Estimates, from a fitted model

For each compound: ML-estimated volume per atom [Å³]; ML-estimated thermal conductivity λ [W m⁻¹ K⁻¹]
ScP2H9N2O8 9.28 1.19
Na3YB4O9 11.77 2.12
Ho2S2Se 25.1 3.31
Ba6HoFeBi3Sb9 33.2 0.71
NaNiH3 8.09 23.6
KHoSiS4 24.5 1.45
Rb3NiNBr4O3 (Pnma, orthorhombic) 26.6 0.79
Sr0.92Ge0.08Se 29.8 2.57
RbZrCuF7 14.78 1.37
CdInAu 21.1 65
Ga2Ti2O7 11.57 3.90
Cs6BBr12 40.6 0.384
RhH9I3N3 15.33 1.49
Cs2PtS2 29.5 1.31
C5H6OCl2S 12.38 1.62
Ag5ReO6 14.20 1.01
Fe(NOS)2 16.86 3.45
SbAgHgO4 14.32 1.99
KEr6CS12 21.9 1.16
GaTl 24.0 37.7
Li2SnCl4 23.0 0.72
Ba2CuF6O6S2 13.81 1.53
NaAlGe2O6 10.94 5.4
LaGeIr2 19.28 12.8
Ca3Be2As4H10O20 (P-1, triclinic) 10.40 2.02
B4H9N7 8.47 7.1
TbNi0.75Ga0.25O3 11.05 2.37
BaCu2H4Se2O8 12.65 1.05
H4RuPb2C6N6O8 12.88 1.77
HfH12C4Se2Cl4 13.93 1.50
LaLu0.8Tm0.2O3 (R-3c, rhombohedral) 14.76 2.07
Mg2InClO3 13.49 4.83